1. film of cubic NaF (100) on orthorhombic YFeO3 (110): ML-r2SCAN+rVV10 with HSE06 band edges valence offset (film less substrate) -3.21 eV
2. film of cubic SrF2 (111) on hexagonal CuScO2 (11-20): ML-r2SCAN+rVV10 with HSE06 band edges valence offset (film less substrate) -4.71 eV
3. film of γ-Mg2GeO4 (110) on tetragonal Ga2AsP (100) [zincblende (110)]: ML-r2SCAN+rVV10 with HSE06 band edges valence offset (film less substrate) -3.19 eV
4. film of tetragonal AlInP2 (112) [zincblende (110)] on orthorhombic SrHfO3 (001): ML-r2SCAN+rVV10 with HSE06 band edges valence offset (film less substrate) 3.11 eV